Q: What does ML-r2SCAN+rVV10 give for cadmium(0001) bonded to calcium zirconate (001) (orthorhombic perovskite type) (remark: this method failed a lab check)?
A: The work of adhesion (capped at twice the metal surface energy) is 0.6 J m-2.